Machine-learning estimates, not calculations

cubic LiBr(110) with a tetragonal BaAu2O4(112) overlayer by ML-estimated r2SCAN+rVV10 → work of separation W_sep 1.14 J/m²
cubic AlP(100) with a trigonal Mg3Sb2(0001) overlayer by ML-estimated r2SCAN+rVV10 → work of separation W_sep 1.38 J/m²
Pnma YCuS2(001) on I4/mcm TlInSe2(100) by ML-estimated r2SCAN+rVV10 → work of separation W_sep 0.26 J/m²
P6/mmm YSi2(10-11) on I41md TaAs(101) by ML-estimated r2SCAN+rVV10 → work of separation W_sep 2.05 J/m²
Pm-3m ThTe(110) on R-3m Bi2Te2Se(0001) by ML-estimated r2SCAN+rVV10 (remark: this method failed a lab check: work of separation) → work of separation W_sep 0.94 J/m²
rhombohedral KLaS2(10-14) with a tetragonal BaNb4O6(001) overlayer by ML-estimated r2SCAN+rVV10 (remark: this method failed a lab check: work of separation) → work of separation W_sep 1.81 J/m²
quartz-type AlAsO4(0001) with a trigonal HfS2(0001) overlayer by ML-estimated r2SCAN+rVV10 → work of separation W_sep 0.38 J/m²
chalcopyrite CuBS2(101) with a rhombohedral CuInO2(11-20) overlayer by ML-estimated r2SCAN+rVV10 → work of separation W_sep 0.97 J/m²
monoclinic Ta2O5(110) with a L12 ScRh3(100) overlayer by ML-estimated r2SCAN+rVV10 (remark: this method failed a lab check: work of separation) → work of separation W_sep 1.94 J/m²
monoclinic BiSe2(100) with a rhombohedral PdCoO2(01-12) overlayer by ML-estimated r2SCAN+rVV10 (remark: this method failed a lab check: work of separation) → work of separation W_sep 1.15 J/m²
tetragonal TiAl3(001) with a TaN(11-20) [P-6m2] overlayer by ML-estimated r2SCAN+rVV10 → work of separation W_sep 3.79 J/m²
cubic YZn(100) with a cubic CoSi(100) overlayer by ML-estimated r2SCAN+rVV10 → work of separation W_sep 3.36 J/m²
trigonal Ti6O(0001) with a cubic NdSe(100) overlayer by ML-estimated r2SCAN+rVV10 → work of separation W_sep 2.22 J/m²
SnSe(100) [Pnma] with a tetragonal ZnF2(100) overlayer by ML-estimated r2SCAN+rVV10 → work of separation W_sep 0.34 J/m²
hexagonal Ti2InN(0001) with a cubic LuPd(110) overlayer by ML-estimated r2SCAN+rVV10 → work of separation W_sep 3.35 J/m²
monoclinic ScAl3N4(010) [wurtzite (11-20)] with a layered hexagonal MgMoN2(10-10) overlayer by ML-estimated r2SCAN+rVV10 → work of separation W_sep 1.38 J/m²
cubic LaZn(100) with a C49 HfGe2(010) overlayer by ML-estimated r2SCAN+rVV10 → work of separation W_sep 3.06 J/m²
Ru(0001)/Al-terminated Nb2AlC(0001) by ML-estimated r2SCAN+rVV10 (remark: this method has passed no lab check, and failed one on pairs that react) → work of separation W_sep 4.79 J/m²
P63/mmc Hf2S(10-10) on Fm-3m Ni(110) by ML-estimated r2SCAN+rVV10 → work of separation W_sep 4.06 J/m²
orthorhombic BaBr2(100) with a face-centered cubic Rh(111) overlayer by ML-estimated r2SCAN+rVV10 (remark: this method failed a lab check: work of separation) → work of separation W_sep 0.85 J/m²
cubic Co2MnSi(110) with a 3C-Ag(110) overlayer by ML-estimated r2SCAN+rVV10 → work of separation W_sep 2.6 J/m²
scheelite HfGeO4(001) with a cubic ZrIr3(100) overlayer by ML-estimated r2SCAN+rVV10 (remark: this method failed a lab check: work of separation) → work of separation W_sep 2.04 J/m²
I4/mmm Ca4P2O(001) on Fm-3m CdO(100) by ML-estimated r2SCAN+rVV10 → work of separation W_sep 1.18 J/m²
Fd-3m HfMo2(100) on Pnma MoO3(100) by ML-estimated r2SCAN+rVV10 (remark: this method failed a lab check: work of separation) → work of separation W_sep 4.21 J/m²